Rough figures, taken from calculations and perturbed at random.

When Ca migration by the vacancy mechanism in ZnSe (F-43m, zinc-blende, on Zn's site, paired with a vacancy of Zn, charge -2) (remark: The r2SCAN search in 128 sites also met a path whose top is at only about 1.3 eV) is treated with approximate HSE06, the 3D migration barrier is 1.4 eV.
Next is a defect pair of B incorporated on the Ge sublattice and B incorporated on the Si sublattice (B_Ge–B_Si) in zinc blende SiGe (an ordered alloy), where approximate r²SCAN puts the relative energy of the most stable configuration found at 4.6 Å separation (q = -2, closest pair set to zero) at about -0.48 eV.
For a defect pair of In incorporated on the Zn sublattice and Li incorporated on the Zn sublattice (In_Zn–Li_Zn) in zinc oxide (remark: Li_Zn probably holds its hole too weakly here), approximate HSE06 gives the E_bind (Fermi level at the conduction band minimum, isolated defects minus complex) as about 0.61 eV.
Turning to migration of the Ca interstitial in indium phosphide (charge state +2), the approximate r²SCAN 3D migration barrier amounts to 1.45 eV.
For the acceptor level (0/-) above E_v of a defect pair of Li incorporated on the Be sublattice and an O vacancy (Li_Be–V_O) in wurtzite beryllium oxide (P6₃mc), approximate HSE06 yields about 5.17 eV.
We report the approximate HSE06 E_bind (neutral defects, isolated defects minus complex) for a defect pair of a substitutional As atom and a substitutional O atom (As_C–O_C) in diamond (carbon) (remark: As_C–O_C(0) has rearranged away from the named sites) as 4.70 eV.
In this work, the ΔE_m ([0 0 1] direction) for migration of the C interstitial in hafnium oxide (Pca2₁, polar orthorhombic, charge state +4) at the approximate r²SCAN level is about 0.60 eV.
The approximate r²SCAN+rVV10 with HSE06 band edges data give the band offset VBM(film) − VBM(substrate) for a cubic MgRh₂O₄ (100)/antiferroelectric PbZrO₃ (001) junction as -0.35 eV.
